# ML estimates for materials that may not exist

Within ML-r2SCAN+rVV10 with HSE06 band edges, a Ca3SnO(100)/ZnSnAs2(110) stack is found to have a valence offset (film less substrate) of 1.0 eV.

a cubic LaAlO3(110)/YN(100) stack was studied in ML-r2SCAN+rVV10 with HSE06 band edges, where its valence offset (film less substrate) equals -3.0 eV.

Within ML-r2SCAN+rVV10 with HSE06 band edges, Fm-3m SrF2(111) on R-3 CrGeTe3(0001) is found to have a valence offset (film less substrate) of -4.1 eV.

Within ML-r2SCAN+rVV10 with HSE06 band edges, a PtAs2(110)/Bi2O2Se(101) stack is found to have a valence offset (film less substrate) of 0.6 eV.

Within ML-r2SCAN+rVV10 with HSE06 band edges, Fm-3m Li2O(111) on I-42m Zr3GeO8(001) is found to have a valence offset (film less substrate) of 1.6 eV.

Within ML-r2SCAN+rVV10 with HSE06 band edges, a LaVO4(001)/InP(111)A stack, coincidence cell 3 is found to have a valence offset (film less substrate) of -3.7 eV.

a SrMg2Sb2(0001)/Ca3BiN(110) stack was studied in ML-r2SCAN+rVV10 with HSE06 band edges, where its valence offset (film less substrate) equals -0.7 eV.

P4/mbm KAlF4(001) on I4/mmm Bi2O2Se(112) was studied in ML-r2SCAN+rVV10 with HSE06 band edges, where its valence offset (film less substrate) equals -3.8 eV.

Within ML-r2SCAN+rVV10 with HSE06 band edges, Fm-3m LiI(100) on I-42m Ag2ZnSnS4(110) is found to have a valence offset (film less substrate) of -0.3 eV.

Within ML-r2SCAN+rVV10 with HSE06 band edges, a ZnAl2Te4(100)/CuInTe2(001) stack is found to have a valence offset (film less substrate) of -0.7 eV.

I-42d MgGeP2(100) on R3m RbIO3(11-20) was studied in ML-r2SCAN+rVV10 with HSE06 band edges, where its valence offset (film less substrate) equals 1.9 eV.

a monoclinic Al2O3(100)/Ba3In2O6(001) stack was studied in ML-r2SCAN+rVV10 with HSE06 band edges, where its valence offset (film less substrate) equals -0.7 eV.

P63/mmc LiNbO2(0001) on R-3m NaYS2(0001) was studied in ML-r2SCAN+rVV10 with HSE06 band edges, where its valence offset (film less substrate) equals 2.3 eV.

F-43m GaP(100) on Pnma Ca2GeO4(010) was studied in ML-r2SCAN+rVV10 with HSE06 band edges, where its valence offset (film less substrate) equals 3.2 eV.

P-421m AgYTe2(001) on Fd-3m Ge(100), fit 3 was studied in ML-r2SCAN+rVV10 with HSE06 band edges, where its valence offset (film less substrate) equals -0.8 eV.

a SnO2(110)/cubic GeTe(100) stack, coincidence cell 2 was studied in ML-r2SCAN+rVV10 with HSE06 band edges, where its valence offset (film less substrate) equals -3.5 eV.